ML estimates for possibly hypothetical materials (not simulated directly):

ML-DFT-r2SCAN predicts that orthorhombic Ba₂Au₂Pt (Immm) has a ρλ product along the least favorable axis of 38 ×10⁻¹⁶ Ω m².

ML-DFT-r2SCAN predicts that tetragonal Nb₂Zr₂GeSi (P4mm) has a ρλ product along the least favorable axis of 28 ×10⁻¹⁶ Ω m².